Estimates, from a fitted model

For each compound: ML-estimated Young's modulus E [GPa]; ML-estimated coefficient of linear thermal expansion [10⁻⁶/K]
VPdPt: 273, 9.8
Tm2CdGe2: 129, 13.0
Ti3P2C3N2: 240, 7.9
TiMg2: 83, 16.1
O6Fe7 (R-3m): 136, 14.7
Er0.667Yb0.667Lu0.5336Dy0.1334Si2O7: 191, 3.5
BaFe2Si2: 118, 11.2
Dy0.0667Er0.6003Yb0.667Lu0.667Si2O7: 192, 3.5
Cu3InHfN: 153, 13.0
HfCo0.8883Rh0.0468: 167, 9.1
Pb(HO)2: 29.8, 21.0
V8GeH2C9: 333, 8.9
Hf0.8Zr0.2N0.982: 401, 7.8
Lu3Ge: 97, 10.9
In2PtO5: 187, 7.9
YbSb4Pd: 73, 13.5
AsW: 245, 8.2
Pt0.69Rh0.31: 238, 8.9
Nd2SiSb2PbO11: 148, 6.9
CuPdSn: 119, 16.5
MnIn13 (C2/m): 37.8, 26.0
AlC4Hf6Si: 305, 7.8
In0.2Al0.6Co6.32W0.88: 245, 10.9
TiSi0.7Al0.3Pt: 221, 10.0